Estimates, from a fitted model

For each compound: ML-estimated coefficient of linear thermal expansion [10⁻⁶ K⁻¹]; ML-estimated fusion temperature [K]
Y4Ge3O12 = 4.9, 2068
CsP3H2O9 = 26.4, 719
Mn2P0.04As0.96C = 13.4, 1388
Hf3Si = 8.2, 2324
La4Si3 = 11.1, 1605
Y0.1In0.9N = 5.1, 1680
Zn0.11Fe2Co0.89O4 = 9.4, 1701
Cs9Ga3PF21 = 29.0, 886
MoAl2 [I4/mmm, #139] = 9.6, 1911
Rb2Li3I5 = 48.6, 753
LiI0.98O0.02 = 57.1, 742
Ga6P = 14.8, 544
Dy0.7Yb0.3BO3 = 5.7, 2014
Nd3MnO8 = 9.3, 1865
Ni2FeH6 = 17.3, 849
Ag2Si = 18.6, 993
HoAs2 = 12.4, 1639
K4Si3B6O17 = 15.0, 1236
Mo0.9S0.1O0.98 = 8.2, 1629
Fe3Os = 8.8, 1883
Ti3Si0.49Ge0.51C2 = 9.3, 2447
Li6MgAs2Br14 = 35.6, 546
Ca2Eu2Ti5O15 = 8.7, 1996
Nb2O7Zr = 2.3, 1896